Values estimated by a neural network for materials that may not exist (not calculations):

Crystal & Symmetry & Case & Method & Result \\
\hline
CoZrF6 & Fm-3m & (100) surface & ML-r²SCAN & VBM depth below vacuum 6.65 eV \\
Ac$_{3}$Hf$_{2}$Tl$_{3}$W$_{2}$Br$_{6}$O$_{11}$ & #11 & - & ML-r²SCAN & electron effective mass m* 0.93 m_e \\